Estimates, from a fitted model

# ML-estimated bulk modulus K [GPa]; ML-estimated melting point [kelvin]; ML-estimated shear modulus [GPa]; ML-estimated thermal conductivity [W m⁻¹ K⁻¹]; ML-estimated formation enthalpy [eV/at.]
AlCP: 130 1947 89 62 -0.30
Ca4Nb2O9: 130 2262 67 3.43 -3.3
Er2InC: 90 1772 49.1 17.0 -0.60
As4Co2LaTa: 110 1655 64 9.2 -0.71
CeAl4: 78 1493 44.3 21.9 -0.39
TiCuSb (F-43m, No. 216): 90 1381 49.7 7.0 -0.37
Sr(GaPd)2: 80 1237 27.0 32.9 -0.73
neodymium monosilicate: 110 2191 56 2.76 -3.7
Mn3.11Ge0.89: 71 1339 61 8.8 -0.14
Hf2FeOs5C2 (P4/mbm): 320 2421 153 13.8 -0.35
BaFe0.8Al0.2O2.62 (Pm-3m, No. 221): 130 1759 54 3.01 -2.6
Cs0.8Tl0.2Pb2Br5: 14 732 7.5 0.267 -1.2
Fe0.998Pd0.002PO3 (R-3c, No. 167): 90 1260 45.7 3.87 -2.1
CeOs4Si12: 180 1910 108 6.6 -0.46
LuNb0.6V0.4O4: 160 1961 61 3.24 -3.3
Hf0.46Ga0.46Se: 46 1333 24.5 2.91 -1.1
DySiBiO5: 110 1652 58 1.95 -2.8
Al2FeSe4: 41 1433 21.3 2.94 -0.9
Sr3CaRuO6: 120 1952 57 2.35 -2.7
La0.5Ba0.45Hg0.05Ga0.7Al0.3O3: 120 1761 60 2.03 -3.0
Ce1.88Ho0.12Zn17 (R-3m, No. 166): 80 1246 53 22.2 -0.26
V2Co0.98Cu0.02H4O8: 56 878 28.8 2.04 -1.7
DyAsPt: 120 1913 49.7 8.3 -1.3
Pr6N3ClO4: 100 1908 47.4 2.20 -2.8
SiOsO4: 200 1577 100 12.9 -2.0
Al2Mo: 160 1892 94 9.4 -0.29
Ca3Si9C36N: 100 1859 64 18.0 0.03
AlTi6GeC4: 170 2478 134 26.8 -0.9
Lu11.24Cd1.76Pd: 60 1474 29.9 13.4 -0.28
CuPdF6 (R-3, No. 148): 37 727 21.7 2.75 -1.5
Ni0.99Mn0.01O: 190 2166 91 24.8 -1.3
Ba0.5Sr0.5CO3: 54 1347 26.5 1.25 -2.5